Estimates only: a machine-learned model predicted what each named method would give, and no value below is a calculation or measurement. Some random noise has been added.

What does estimated DFT-r2SCAN give for the segregation energy (minimum dopant energy over interface sites minus its energy within the semiconductor) of an interstitial Cr atom at the interface of HfOs on Si(110) (remark: an idealized interface)? about -2.7 eV.
Question: For Pd(111)/RuO2(110) (rutile structure) with O at an areal density of 8.9 nm^-2 between film and substrate (remark: this method has passed no lab check, and failed one on pairs that react), what is the interfacial work of separation in estimated r2SCAN+rVV10? Answer: 1.5 J/m2.
The estimated r2SCAN+rVV10 separation energy per unit area (after relaxation, impurity kept on the side that minimizes the energy) for the Pd(111)/BeO(10-10) (wurtzite structure) stack with 8.5 atoms of Cl per square nanometre between the layers (remark: this method failed a lab check: a work of adhesion's change between two substrates) is 0.3 J/m2.
What does estimated DFT-r2SCAN give for the best-site segregation energy (interface minus semiconductor interior) of one Ti atom in an interstitial position placed at the HfRh3-on-Si(111) interface (remark: an idealized interface)? about -1.9 eV.
The estimated DFT-r2SCAN segregation energy (best interface site versus semiconductor bulk, negative values favour pile-up) for a single Al interstitial where ZrGe meets Si(001) (remark: an idealized interface) is -3.73 eV.
For a F-on-Si substitution paired with a Nb-on-Si substitution in zinc-blende SiGe (ordered alloy), the binding energy of the complex (neutral defects, positive = bound) expected from estimated DFT-HSE06 is about 1.84 eV.
With estimated DFT-HSE06, the incremental interstitial binding energy for one Mo atom in an interstitial position held at a dopant-vacancy complex of composition BV in diamond-cubic Ge (Fd-3m) (remark: all defects neutral) is 4.0 eV.
If estimated DFT-r2SCAN is used for Te substituting for Ge where PdCu meets Ge(001) (remark: an idealized interface), the resulting segregation energy (final minus initial energy as the dopant leaves the semiconductor interior for the best interface site) is about -1.96 eV.
If estimated DFT-r2SCAN is used for interstitial Ni at the interface of Sb on Si(111) (remark: an idealized interface), the resulting segregation energy (dopant energy at the best interface site minus that inside the semiconductor) is -0.7 eV.
The estimated DFT-HSE06 value of the complex binding energy for neutral defects (isolated defects minus complex) for the Se_As-Ge_Al complex in zinc-blende AlAs (F-43m, #216) is 0.0 eV.
Applied to a substitutional C atom at the boundary between Ge(001) and a film of Rh (remark: an idealized interface), estimated DFT-r2SCAN gives the best-site segregation energy (interface minus semiconductor interior) as about 0.14 eV.
In the case of an interstitial Ni atom held at the vacancy-dopant cluster Mg4V in α-germanium, the neutral-interstitial binding energy from estimated DFT-HSE06 is 1.7 eV.
